1. tetragonal ScRuSbO$_6$ in P4$_2$nm, #102: ML-r²SCAN and HSE06 intensity of the strongest IR band 2877 km/mol
2. BaMoTeO5F2 in P21/c: ML-DFT-r2SCAN intensity of the strongest IR band 1297 km/mol
3. orthorhombic SrFe$_2$SiO$_3$N$_2$ in P2$_1$2$_1$2$_1$, #19: ML-DFT-r2SCAN intensity of the strongest IR band 1262 km/mol
4. rhombohedral Ba$_6$Al$_2$W$_3$O$_{18}$ in R$\bar{3}$m, #166: ML-DFT-r2SCAN intensity of the strongest IR band 5813 km/mol